Estimated by a model fitted to DFT

| formula | symmetry | case | method | remark | result |
|---|---|---|---|---|---|
| theta-Al2O3 | C2/m | Nb on Al's site next to P on O's site | ML-estimated HSE06 | shallow levels aren't counted | trap level Et − Ev (+3/+2) 1.35 eV |
| o-HfO₂ | Pca2₁ | copper-for-hafnium substitution neighboring a zirconium-for-hafnium substitution | ML-predicted HSE06 | shallow levels aren't counted | trap level Et − Ev (0/-1) 1 eV |
| 4H-SiC | - | nitrogen-for-carbon substitution neighboring a zinc-for-carbon substitution | ML-HSE06 | shallow levels aren't counted | trap level Et − Ev (0/-1) 1.36 eV |
| zinc blende SiGe | F4̄3m | beryllium-for-germanium substitution neighboring a vacant germanium site, modeled as an ordered alloy | ML-HSE06 | - | binding energy for neutral pair from neutral constituents (positive means attraction) 0.87 eV |
| α-Ge | - | substitutional zinc impurity neighboring a substitutional zinc impurity | ML-predicted HSE06 | - | binding energy for Fermi level in the middle of the gap (positive means attraction) -1.01 eV |
| hexagonal GaN | - | calcium-for-gallium substitution neighboring a germanium-for-gallium substitution | estimated HSE06 | shallow levels aren't counted | trap level Et − Ev (+1/0) 0.18 eV |
| wurtzite AlN | P63mc | Re on Al's site next to interstitial H | ML-estimated HSE06 | shallow levels aren't counted | trap level Et − Ev (-1/-2) 5.32 eV |
| alpha-quartz SiO2 | P3221 | N on O's site next to Sr on Si's site | surrogate HSE06 | - | binding energy for N(O)× + Sr(Si)′′ ⇌ (N(O)–Sr(Si))′′ (positive means attraction) 0.18 eV |
| BN | F-43m | S on N's site next to interstitial Na | ML-estimated HSE06 | shallow levels aren't counted | trap depth Ec − Et (+2/+1) 1.32 eV |
| zinc-blende GaAs | F-43m | Cl on As's site next to Si on Ga's site | estimated HSE06 | - | binding energy for Fermi level at the valence band maximum (positive means attraction) -0.8 eV |
| diamond-cubic Si | Fd3̄m | nitrogen–vacancy pair moving on the silicon sublattice, +1 charge state | surrogate r2SCAN | - | migration barrier 2.85 eV |
| β-Ga₂O₃ | - | lithium-for-gallium substitution neighboring interstitial sodium | ML-HSE06 | shallow levels aren't counted | trap level Et − Ev (+1/0) 0.96 eV |
| wurtzite ZnO | P6₃mc | calcium-for-zinc substitution neighboring a copper-for-zinc substitution | ML-estimated HSE06 | shallow levels aren't counted | trap level Et − Ev (+1/0) 0.2 eV |
| zinc blende ZnSe | F4̄3m | beryllium-for-zinc substitution neighboring interstitial chlorine | surrogate HSE06 | - | binding energy for Be(Zn)× + Clᵢ× ⇌ (Be(Zn)–Clᵢ)× (positive means attraction) 0.37 eV |
| rock salt TiC | Fm3̄m | scandium–vacancy pair moving on the carbon sublattice | estimated r2SCAN | - | migration barrier 4.89 eV |
| diamond-cubic C | Fd3̄m | copper–vacancy pair moving on the carbon sublattice, +1 charge state | surrogate r2SCAN | - | migration barrier 6.88 eV |